Estimated by a model fitted to DFT

Task: estimate the estimated HSE06 result for the 1NN complex of interstitial F with Al at a site normally held by Si in 4H-SiC.
Answer: pair binding energy for a Fermi level at mid-gap -0.22 eV

Q: What does ML-estimated HSE06 give for the nearest-neighbour configuration of a single C interstitial and Co at an interstitial site in monoclinic HfO2?
A: The complex binding energy for total charge +3 is 0.1 eV.